At the ML-DFT (r2SCAN) level, the (20-1) surface of Fe12Se11 (space group Cm) shows a vacuum work function of 4.80 eV. According to ML-DFT (r2SCAN), YPd2Ge3 (011) (space group Pbcm) has a vacuum work function of 4.26 eV.